amorphous Ge26Si17Ga11Ni30Te16 | ML-r2SCAN+D3 (remark: a learned potential made the glass) | estimated bandgap without tail states: 1.77 eV